Learned estimates of DFT results for materials that may not exist

Q: What does ML-HSE06+SOC give for the Al0.5625Ga0.4375As0.25Sb0.75/In0.4375Al0.3125Ga0.25As0.0625Sb0.9375 heterojunction on AlAs0.375Sb0.625(001) (remark: this method failed a lab check)?
A: The valence band step from In0.4375Al0.3125Ga0.25As0.0625Sb0.9375 to Al0.5625Ga0.4375As0.25Sb0.75 is -0.4 eV.

Task: estimate the ML-HSE06+SOC result for the In0.6875Al0.3125As0.1875P0.8125/In0.5625Al0.375Ga0.0625As heterojunction on GaSb(110) (remark: this method failed a lab check).
Answer: valence band step from In0.5625Al0.375Ga0.0625As to In0.6875Al0.3125As0.1875P0.8125 -0.2 eV

Q: What does ML-HSE06+SOC give for the CdSeTe (Te content 93.75%)/Hg0.4375Cd0.5625S0.375Te0.625 heterojunction on CdTe(001) (remark: this method failed a lab check)?
A: The valence band step from Hg0.4375Cd0.5625S0.375Te0.625 to CdSe0.0625Te0.9375 is -0.1 eV.

Q: What does ML-HSE06+SOC give for CdSe/AlAs0.0625Sb0.9375 on GaSb(110) (remark: this method failed a lab check)?
A: The valence band step from AlAs0.0625Sb0.9375 to CdSe is -1.2 eV.